Machine-learning estimates, not calculations

Formula  Theory  Remark  Work of separation [J/m²]
Zr₅Te₆(112̄0)/ZnSnAs₂(110) junction  ML-estimated r2SCAN+rVV10  this method failed a lab check: work of separation  1.2
CoSi(001) with a RuAl(110) overlayer  ML-estimated r2SCAN+rVV10  this method has passed no lab check, and failed one on pairs that react  4.22
Ca(111)/ThCu₂P₂(0001) junction  ML-estimated r2SCAN+rVV10  this method failed a lab check: work of separation  2.36
CuAu₃(110)/CdCl₂(0001) junction  ML-estimated r2SCAN+rVV10  this method failed a lab check: work of separation  0.39
YAg(100)/Pb(110) junction  ML-estimated r2SCAN+rVV10  -  2.17
I4/mcm W2B(211) on Fm-3m ThN(111)  ML-estimated r2SCAN+rVV10  -  3.93
Pnma SrRuO3(010) on P-4m2 InGaP2(112) [zincblende (110)]  ML-estimated r2SCAN+rVV10  this method failed a lab check: work of separation  1.15
Im-3m V(110) on Fm-3m CaO(100)  ML-estimated r2SCAN+rVV10  this method failed a lab check: work of separation  1.43
fcc Co(100)/Pt₂B(0001) junction  ML-estimated r2SCAN+rVV10  -  4.16
Pb₂ZrTiO₆(110) [perovskite (100)]/CaAl₄O₇(110) junction  ML-estimated r2SCAN+rVV10  -  1.93
Fm-3m ZrN(100) on Fd-3m LuRh2(100)  ML-estimated r2SCAN+rVV10  -  2.92
AuZn(100)/AgBr(100) junction  ML-estimated r2SCAN+rVV10  this method failed a lab check: work of separation  1.09
Ir₂P(100)/Ir₃Si(001) junction  ML-estimated r2SCAN+rVV10  -  5.28
AlB2-type YSi₂(101̄1)/TbHg(110) junction  ML-estimated r2SCAN+rVV10  -  1.88
ThIr₅(112̄1)/cubic C(111) junction  ML-estimated r2SCAN+rVV10  this method failed a lab check: work of separation  4.75
P6/mmm LaGa2(10-12) on I4/mmm BaO2(001)  ML-estimated r2SCAN+rVV10  this method failed a lab check: work of separation  1.72